Q: What does ML-HSE give for Cr_Sb in monoclinic ZnSnSbAs [Cc] (remark: further charges may be stable)?
A: The (0/-1) thermodynamic transition level above the valence band edge is 0.15 eV.

Task: estimate the ML-HSE result for triclinic BiCu2O4 [P-1].
Answer: estimated Eg 1.24 eV

Q: What does ML-r²SCAN give for tetragonal InGaBi2Pb4 [I-42d]?
A: The B0 is 35.9 GPa.

Q: What does ML-r²SCAN give for monoclinic SrMo2O4(AsO4)2 [P21/c]?
A: The estimated Eg is 3.20 eV.

Task: estimate the ML-r2SCAN with HSE06's shift result for melt-quenched amorphous Na12Sn6Se82 (at.%) (remark: a learned potential made the glass; this method failed a lab check).
Answer: estimated Tauc optical gap 1.37 eV

Q: What does ML-r2SCAN+rVV10 with HSE06 band edges give for HfGeO4(001) covered by Ir(001)?
A: The electron barrier height is 2.46 eV.

Task: estimate the ML-r2SCAN+rVV10 with HSE06 band edges result for a Pt(111) contact to 1L-ZrS3 (remark: this method failed a lab check).
Answer: electron barrier height 0.32 eV

Q: What does ML-HSE give for amorphous La38Si38Re24 oxynitride with 11% N (remark: a learned potential made the glass)?
A: The estimated Eg including tail states is 4.02 eV.

Task: estimate the ML model of a dielectric-dependent hybrid+SOC result for Ba0.5Sr0.5Hf0.5Ti0.5O3/Ca0.5Pb0.5SnO3, coherently strained to (001)-oriented PrScO3 (remark: this method failed a lab check).
Answer: CBO (second layer − the first layer) -0.30 eV

Q: What does ML-r²SCAN give for melt-quenched amorphous Ge21Si16Te63 (at.%) (remark: a learned potential made the glass)?
A: The ε(0) is 17.0.

Q: What does ML-r²SCAN give for LiInSiO4 olivine?
A: The r2SCAN-calculated ε_inf is 3.09.

Q: What does ML-r2SCAN+rVV10 give for rhombohedral MgTaN2 [R-3m]?
A: The formation enthalpy is -1.33 eV atom⁻¹.

Q: What does ML-r2SCAN+rVV10 give for tetragonal Fr2RbH3 [I4/mmm]?
A: The hole mass is 0.69 m_e.

Q: What does ML-r2SCAN+rVV10 give for hexagonal K3In4B4N4 [P-6m2]?
A: The B0 is 47.0 GPa.

Q: What does ML-r2SCAN+rVV10 give for hexagonal TiB2(10-11) on cubic SrN2O6(110) (remark: this method failed a lab check)?
A: The work of separation W_sep is 2.03 J/m2.

Q: What does ML-r2SCAN+rVV10 give for monoclinic CuAl(10-1) on tetragonal SnO2(100) (remark: this method failed a lab check)?
A: The work of separation W_sep is 2.27 J/m2.